Surrogate-model predictions

* TiGa3(101)/YNi2(110): surrogate r2SCAN+rVV10 work of separation 3.66 J/m²
* AlB2-type YSi2(10-11)/VN(100): surrogate r2SCAN+rVV10 work of separation 1.17 J/m²
* P-421c Pd4S(100) on I41/amd Sn(101): surrogate r2SCAN+rVV10 work of separation 3.01 J/m²
* TbHg(100)/MoN(10-10): surrogate r2SCAN+rVV10 work of separation 3.69 J/m²
* Au(110)/Li2CeP2(10-11): surrogate r2SCAN+rVV10 (remark: this method failed a lab check: work of separation) work of separation 1.67 J/m²
* CrB4(100)/BaO(100): surrogate r2SCAN+rVV10 (remark: this method failed a lab check: work of separation) work of separation 2.14 J/m²
* Cu3Au(100)/TiH2(112): surrogate r2SCAN+rVV10 work of separation 2.32 J/m²
* TmTl(111)/MoO3(100): surrogate r2SCAN+rVV10 (remark: this method failed a lab check: work of separation) work of separation 3.31 J/m²
* Zr3O(0001)/Ir(100): surrogate r2SCAN+rVV10 work of separation 6.42 J/m²
* Cu3TaS4(110)/Cu3NbSe4(110): surrogate r2SCAN+rVV10 work of separation 1.38 J/m²
* Nb2C(01−12)–Ga(010) interface: surrogate r2SCAN+rVV10 (remark: this method has passed no lab check, and failed one on pairs that react) work of separation 3.3 J/m²
* ThRh3(111)/Ta5N6(0001): surrogate r2SCAN+rVV10 work of separation 3.18 J/m²
* TaRu(101)/NbRu(110): surrogate r2SCAN+rVV10 work of separation 4.9 J/m²
* Ru2B3(10-12)/LaMg(100): surrogate r2SCAN+rVV10 work of separation 3.56 J/m²
* Im-3m W(111) on Pm-3m BaMoO3(110): surrogate r2SCAN+rVV10 work of separation 2.37 J/m²
* Ni3N(11-21)/LaZn(110): surrogate r2SCAN+rVV10 work of separation 3.25 J/m²